formula; symmetry; system; theory; remark; result
Ra3SrZn2W2O12; R3m; (11-20) surface; ML-DFT (r2SCAN); -; valence band maximum below the vacuum level 5.79 eV
hexagonal YTi₃Au₂; P6/mmm, No. 191; -; ML-DFT (r2SCAN); -; enthalpy of formation -0.39 eV per atom
CuIn5Te8; C2; -; ML-hybrid DFT (HSE06); -; estimated E_g 1.01 eV
hexagonal K₂SrNbIn₂I₅Cl₅; P6₃/mmc, No. 194; -; ML-r²SCAN+rVV10; -; estimated E_g 0.64 eV
tetragonal CuGa₃Te₂Se₂; P4̄m2, No. 115; pair of Cu_Ga and Ga_Cu antisite defects, charge: 0; ML-DFT (r2SCAN); -; defect formation energy E_form of a closely spaced antisite pair 0.53 eV
tetragonal Ba; I4/mmm, No. 139; isolated Y impurity; ML-DFT (r2SCAN); -; E_sol relative to the pure solute element 0.70 eV
Zn3S2Se; Cc; Se on Zn's site, in the growth that favours it most; ML-r²SCAN+rVV10 with HSE06 band edges; further charges may be stable; ΔH_f (E_F = E_VBM + E_g/2) 2.25 eV
tetragonal Y₃Zn₂Ge; P4/mmm, No. 123; -; ML-DFT (r2SCAN); -; plasma energy 3.33 eV
rhombohedral Sc₃Ag₄Pt₃O₉; R3̄m, No. 166; -; ML-hybrid DFT (HSE06); -; estimated E_g 0.00 eV
orthorhombic ZnNiGa₂(111); Cmcm, No. 63; -; ML-RPBE; -; ΔE_S (RPBE) -0.92 eV
triclinic CsSnSe₃; P1̄, No. 2; Hᵢ; ML-r²SCAN+rVV10 with HSE06 band edges; further charges may be stable; ε(+/0) − E_v 1.42 eV
Fm3̄m Li₂S(110)/P6₃mc CdSe(112̄0); -; -; ML-r²SCAN+rVV10 with HSE06 band edges; -; VBO (film relative to the substrate) -0.68 eV
amorphous Ge27Si18Ga6Se49; -; -; ML-r²SCAN+D3; a learned potential made the glass; form. energy -0.18 eV per atom
rhombohedral Ge₃Se₄; R3̄m, No. 166; -; ML-r²SCAN+rVV10; -; direction-averaged coefficient of linear thermal expansion (CLTE) at 300 K 15.4 ×10⁻⁶ K⁻¹
AcCo2Si2; P21/c; (100) surface; ML-DFT (r2SCAN); -; E_surf 1.39 J/m²
monoclinic Zr₃Mn₃Nb₁₄GaMo; C2/m, No. 12; -; ML-DFT (r2SCAN); -; estimated E_g 0.00 eV